crystal, space group, method, remark, highest optical phonon frequency at Γ [cm⁻¹]
MgGaRhO4, Imma, ML-r²SCAN, without LO-TO splitting, 675
CdBi2, No. 139, ML-r2SCAN+rVV10, without LO-TO splitting, 126